Surrogate-model predictions

* Ce (111)/YB6 (111) interface: surrogate r2SCAN+rVV10 (remark: this method has passed no lab check, and failed one on pairs that react) work of separation 2.48 J/m²
* Fm-3m CaTe(100) on P4/nmm PbBrF(001): surrogate r2SCAN+rVV10 work of separation 0.24 J/m²
* P4/mbm Hf3Si2(110) on Fm-3m Cu(110): surrogate r2SCAN+rVV10 work of separation 4.09 J/m²
* I4/mmm Ba2ZrS4(001) on Pnma YF3(010): surrogate r2SCAN+rVV10 work of separation 0.33 J/m²
* body-centered cubic Li (100) deposited on orthorhombic Sr2Ge (100): surrogate r2SCAN+rVV10 (remark: this method failed a lab check: work of separation) work of separation 0.85 J/m²
* cubic LuRh2 (100) deposited on body-centered cubic K (110): surrogate r2SCAN+rVV10 work of separation 1.24 J/m²
* Fm-3m HoS(100) on Fm-3m Al(100): surrogate r2SCAN+rVV10 work of separation 1.47 J/m²
* Mo (110)/PdCoO2 (01−11) interface: surrogate r2SCAN+rVV10 (remark: this method has passed no lab check, and failed one on pairs that react) work of separation 3.75 J/m²
* GdFeO3-type SrRuO3 (100) deposited on cubic BaMoO3 (110): surrogate r2SCAN+rVV10 work of separation 3.7 J/m²
* Pm-3n Nb3Au(110) on R-3m Sb(0001): surrogate r2SCAN+rVV10 work of separation 2.72 J/m²
* monoclinic Nb2Se3 (10-1) deposited on hexagonal ZnO (10-10): surrogate r2SCAN+rVV10 (remark: this method failed a lab check: work of separation) work of separation 0.65 J/m²
* TaN (10-10) [P-6m2] deposited on L12-ordered CuAu3 (100): surrogate r2SCAN+rVV10 work of separation 1.82 J/m²
* Ag (001)/AlN (10−10) interface: surrogate r2SCAN+rVV10 (remark: this method failed its lab check) work of separation 1.5 J/m²
* P63/mmc Nb2GaC(0001) on R-3m KLaO2(0001): surrogate r2SCAN+rVV10 (remark: this method failed a lab check: work of separation) work of separation 0.41 J/m²
* orthorhombic Cu3Sn (100) deposited on L12 TmIn3 (111): surrogate r2SCAN+rVV10 work of separation 1.88 J/m²
* orthorhombic NiGe (101) deposited on rhombohedral CuRhO2 (10-14): surrogate r2SCAN+rVV10 (remark: this method failed a lab check: work of separation) work of separation 2.35 J/m²
* I4/mmm TiAl3(001) on Cmce CoGe2(201): surrogate r2SCAN+rVV10 work of separation 3.29 J/m²
* K (110)/baddeleyite-structured ZrO2 (001) interface: surrogate r2SCAN+rVV10 (remark: this method failed a lab check: a work of adhesion's change between two substrates) work of separation 0.7 J/m²
* Cmcm TiSi2(001) on P63/mmc PdTe(10-10): surrogate r2SCAN+rVV10 work of separation 1.75 J/m²
* Be (0001)/HfSiO4 (100) interface: surrogate r2SCAN+rVV10 (remark: this method failed a lab check: a work of adhesion's change between two substrates) work of separation 0.73 J/m²
* Pm-3m CoGa(110) on Fm-3m Ag(100): surrogate r2SCAN+rVV10 work of separation 2.35 J/m²
* cubic Cu3NbSe4 (110) deposited on orthorhombic CaTiO3 (001): surrogate r2SCAN+rVV10 work of separation 0.84 J/m²
* hexagonal MgTe (10-10) deposited on TiO2 (101) [P4_2/mnm]: surrogate r2SCAN+rVV10 work of separation 0.65 J/m²
* tetragonal TiAl3 (001) deposited on cubic Rb2O (100): surrogate r2SCAN+rVV10 (remark: this method failed a lab check: work of separation) work of separation 0.47 J/m²
* R-3m NaErS2(0001) on P63/mmc Al5C3N(0001): surrogate r2SCAN+rVV10 work of separation 0.33 J/m²
* Immm Rb2PtS2(011) on Pmn21 Cu3AsS4(010): surrogate r2SCAN+rVV10 work of separation 0.41 J/m²
* 3C-Ag (111) deposited on antifluorite Ir2P (111): surrogate r2SCAN+rVV10 work of separation 2.48 J/m²
* γ-Mg2GeO4 (110) deposited on cubic GeTe (110): surrogate r2SCAN+rVV10 work of separation 1.35 J/m²
* hexagonal MnBi (10-10) deposited on orthorhombic FeB (110): surrogate r2SCAN+rVV10 work of separation 2.42 J/m²
* α-Ti3AlC2 (0001) deposited on cubic AgBr (111): surrogate r2SCAN+rVV10 (remark: this method failed a lab check: work of separation) work of separation 2.75 J/m²
* P63/mmc ZrNi3(10-11) on P21/m MoTe2(001): surrogate r2SCAN+rVV10 work of separation 1.99 J/m²
* orthorhombic Ru2Si (001) deposited on orthorhombic CaSnO3 (100): surrogate r2SCAN+rVV10 (remark: this method failed a lab check: work of separation) work of separation 2.65 J/m²